Surrogate-model predictions

Task: estimate the surrogate r²SCAN+rVV10 result for the ZrSi(111)/GaO2H(100) interface (remark: this method failed a lab check: work of separation).
Answer: work of separation per unit area 0.7 J/m2

Task: estimate the surrogate r²SCAN+rVV10 result for the CuPd(110)–Al2SiO5(001) interface (remark: this method failed a lab check: a work of adhesion's change between two substrates).
Answer: interface separation energy 0.9 J/m2

Q: What does surrogate r²SCAN+rVV10 give for the LaZn(111)/Pt2Si(101) interface?
A: The work of separation per unit area is 2.9 J/m2.

Task: estimate the surrogate r²SCAN+rVV10 result for the hexagonal La(0001)/HgF2(111) interface (remark: this method failed a lab check: work of separation).
Answer: work of separation per unit area 6.4 J/m2

Task: estimate the surrogate r²SCAN+rVV10 result for the TiAl3(001)/Ta2Se(001) interface.
Answer: work of separation per unit area 1.2 J/m2

Q: What does surrogate r²SCAN+rVV10 give for the Ti2GaC(0001)/InTaO4(110) interface (remark: this method failed a lab check: work of separation)?
A: The work of separation per unit area is 3.4 J/m2.

Task: estimate the surrogate r²SCAN+rVV10 result for the TmTl(110)/Ta2AlC(0001) interface.
Answer: work of separation per unit area 3.2 J/m2

Task: estimate the surrogate r²SCAN+rVV10 result for the Ni(111)–B-terminated TiB2(0001) interface (remark: this method has passed no lab check, and failed one on pairs that react).
Answer: interface separation energy 5.3 J/m2

Task: estimate the surrogate r²SCAN+rVV10 result for the Hf3Te2(001)/Ba2Nb5O9(001) interface.
Answer: work of separation per unit area 0.8 J/m2

Task: estimate the surrogate r²SCAN+rVV10 result for the Pb2ZrTiO6(110) [perovskite (100)]/SnF4(001) interface.
Answer: work of separation per unit area 0.8 J/m2

Task: estimate the surrogate r²SCAN+rVV10 result for the GaAs(100)/Na2S(111) interface.
Answer: work of separation per unit area 0.6 J/m2

Q: What does surrogate r²SCAN+rVV10 give for the Ti3O(0001)/In2Ge2O7(010) interface (remark: this method failed a lab check: work of separation)?
A: The work of separation per unit area is 3.9 J/m2.

Task: estimate the surrogate r²SCAN+rVV10 result for the SiGe(110)/SmSI(0001) interface.
Answer: work of separation per unit area 0.2 J/m2

Task: estimate the surrogate r²SCAN+rVV10 result for the CoF2(101)/AgInSe2(110) interface.
Answer: work of separation per unit area 0.5 J/m2

Task: estimate the surrogate r²SCAN+rVV10 result for Ca(111) on MoC(10−11) (tungsten carbide structure) (remark: this method has passed no lab check, and failed one on pairs that react).
Answer: interface separation energy 2.3 J/m2

Q: What does surrogate r²SCAN+rVV10 give for the cubic CdSe(100)/Li2O(111) interface?
A: The work of separation per unit area is 0.5 J/m2.

Q: What does surrogate r²SCAN+rVV10 give for P63/mmc PtSb(10-10) on P21/c NdS2(010) (remark: this method failed a lab check: work of separation)?
A: The work of separation per unit area is 0.7 J/m2.

Task: estimate the surrogate r²SCAN+rVV10 result for the PtGe(001)/Pd4S(110) interface.
Answer: work of separation per unit area 3.1 J/m2

Task: estimate the surrogate r²SCAN+rVV10 result for the Ti2N(210)/NaBr(100) interface (remark: this method failed a lab check: work of separation).
Answer: work of separation per unit area 0.6 J/m2

Task: estimate the surrogate r²SCAN+rVV10 result for P63/mmc VP(10-10) on Im-3m Li(100).
Answer: work of separation per unit area 2 J/m2

Task: estimate the surrogate r²SCAN+rVV10 result for the La(111)–ScN(001) interface (remark: this method failed its lab check).
Answer: interface separation energy 1.5 J/m2

Q: What does surrogate r²SCAN+rVV10 give for the Mo3Ge(110)/SiO2(110) (I-42d) interface (remark: this method failed a lab check: work of separation)?
A: The work of separation per unit area is 2.3 J/m2.

Task: estimate the surrogate r²SCAN+rVV10 result for the Ir3Ge7(100)/TiC(100) interface.
Answer: work of separation per unit area 2 J/m2

Q: What does surrogate r²SCAN+rVV10 give for Pnma PtSi(100) on Im-3m W(100)?
A: The work of separation per unit area is 4.8 J/m2.

Task: estimate the surrogate r²SCAN+rVV10 result for Fm-3m LaSe(100) on Fddd Ag2SO4(001) (remark: this method failed a lab check: work of separation).
Answer: work of separation per unit area 1.4 J/m2

Q: What does surrogate r²SCAN+rVV10 give for P4/mcc NbTe4(100) on P63mc CdSe(10-10) (remark: this method failed a lab check: work of separation)?
A: The work of separation per unit area is 0.3 J/m2.

Task: estimate the surrogate r²SCAN+rVV10 result for the PtCoO2(11-20)/Ag(100) interface.
Answer: work of separation per unit area 1.8 J/m2

Q: What does surrogate r²SCAN+rVV10 give for the ZrTe3(001)/GaSb(100) interface (remark: this method failed a lab check: work of separation)?
A: The work of separation per unit area is 0.4 J/m2.

Q: What does surrogate r²SCAN+rVV10 give for the NaBr(100)/YPO4(110) interface?
A: The work of separation per unit area is 0.4 J/m2.

Task: estimate the surrogate r²SCAN+rVV10 result for the K2PtCl4(100)/La2O2Se(0001) interface.
Answer: work of separation per unit area 0.3 J/m2

Task: estimate the surrogate r²SCAN+rVV10 result for P4mm BaTiO3(110) on Fd-3m C(111).
Answer: work of separation per unit area 1.9 J/m2

Task: estimate the surrogate r²SCAN+rVV10 result for the Nb4AlC3(0001)/ε-GaSe(0001) interface (remark: this method failed a lab check: work of separation).
Answer: work of separation per unit area 1.3 J/m2